ML-r²SCAN with HSE06 band edges predicts that a film of NiGe on 6H-SiC (0001) (remark: this method failed a lab check) has an electron barrier of 1.21 eV. ML-r²SCAN with HSE06 band edges predicts that a film of Ru2B3 on Si (111) (remark: this method failed a lab check) has an electron barrier of 0.56 eV.